We used a machine-learned model to estimate what the named method would give for every value below; these are not calculations or measurements. Some random noise has been added.

The ML-predicted r2SCAN number for the minimum segregation energy (interface minus semiconductor interior, at the most favourable site) of the Zn (hcp)/Ge(001) interface with an extra vanadium atom between lattice sites (remark: an idealized interface) is -2.5 eV.
Density functional theory with ML-predicted r2SCAN puts the interface segregation energy (lowest-energy interface site minus semiconductor bulk site) for Se occupying one Si site at an interface site in the Pt2Ge/Si(001) stack (remark: an idealized interface) at -2.4 eV.
The segregation energy (energy change on moving the dopant from inside the semiconductor to its most stable interface site) obtained with ML-predicted r2SCAN for the Ag_i defect at the boundary between SiGe3(001) and a film of amorphous Al0.7Ca0.3O1.35 (remark: an idealized interface; a learned potential made the glass) is -1.6 eV.
In the ML-predicted r2SCAN description of interstitial Zr at the interface between HfH2 and Si(111) (remark: an idealized interface), the interface segregation energy is -2.5 eV.
System: interstitial Sc located at the Si(001)/YGe boundary (remark: an idealized interface); functional: ML-predicted r2SCAN; interfacial segregation energy (energy at the preferred interface site, taking the semiconductor interior as zero): -2.03 eV.
With exchange and correlation described by ML-predicted r2SCAN, the segregation energy per dopant atom for a substitutional P atom at the plane of contact between TaRu (relaxed from COD 1523017) and Si(111) (remark: an idealized interface) is about -1.1 eV.
For an extra Cl atom between lattice sites at the junction of NiSi2 (fluorite type) and Ge(111) (remark: an idealized interface), the segregation energy per atom (most stable interface position minus a position inside the semiconductor) expected from ML-predicted r2SCAN is -0.9 eV.
Based on ML-predicted r2SCAN, the dopant segregation energy (best interface site relative to the semiconductor interior, negative if the interface is preferred) for the Sn_Ge substitutional defect at the interface of Ge(001) with an overlayer of amorphous Ti0.8Zr0.2O2 (remark: an idealized interface; a learned potential made the glass) is estimated at -0.45 eV.
Turning to interstitial Na at the interface of In on Ge(111) (remark: an idealized interface), the ML-predicted r2SCAN dopant segregation energy amounts to about -1.2 eV.
The predicted interfacial segregation energy for N occupying one Si site sitting between the Mo3Ga (relaxed from COD 4003990) film and the Si(001) surface (remark: an idealized interface), using ML-predicted r2SCAN, is -2.8 eV.
System: Mg on the Si sublattice placed at the VSi2-on-Si(110) interface (remark: an idealized interface); functional: ML-predicted r2SCAN; dopant segregation energy (best interface site relative to the semiconductor interior, negative if the interface is preferred): -2.6 eV.
In the case of an extra Mo atom between lattice sites at the interface that Si(001) forms with Re2P (relaxed from COD 9009204) (remark: an idealized interface), the interfacial segregation energy (energy at the preferred interface site, taking the semiconductor interior as zero) from ML-predicted r2SCAN is -2.7 eV.
Based on ML-predicted r2SCAN, the minimum segregation energy (interface minus semiconductor interior, at the most favourable site) for a single Ni interstitial at the plane of contact between ScNiGa2 and Si(001) (remark: an idealized interface) is estimated at -1.8 eV.
Property: segregation energy; system: the V3Pd/Ge(110) interface with an interstitial Fe atom (remark: an idealized interface); ML-predicted r2SCAN value: -2.61 eV.
